ML-r2SCAN meta-GGA gives V7Mn3Si20 (space group Pmmm, #47) a volume per atom of 12.3 Å³/atom.
ML-r2SCAN meta-GGA predicts that KLa2DyS4 (space group P1, #1) has a volume per atom of 25.8 Å³/atom.
ML-r2SCAN meta-GGA gives Ni2PtTe2 (space group P21/m, #11) a volume per atom of 18.6 Å³/atom.
ML-r2SCAN meta-GGA gives BaAuB (space group P213, #198) a volume per atom of 23.2 Å³/atom.